Estimated by a model fitted to DFT

Within ML-predicted r²SCAN+rVV10, rhombohedral Zr3O (10-11) with a cubic V3Sb (100) overlayer is found to have a work of separation per unit area of 3.48 J m-2.
bcc Cr (100) with a tetragonal Ta2Ni (110) overlayer was studied in ML-predicted r²SCAN+rVV10, where its work of separation per unit area equals 4.11 J m-2.
Within ML-predicted r²SCAN+rVV10, tetragonal Rb2HgO2 (001) with an InSe (0001) [P6_3/mmc] overlayer is found to have a work of separation per unit area of 0.18 J m-2.
Within ML-predicted r²SCAN+rVV10, P-3m1 CaO2H2(0001) on P42/nmc HfO2(001) is found to have a work of separation per unit area of 0.48 J m-2.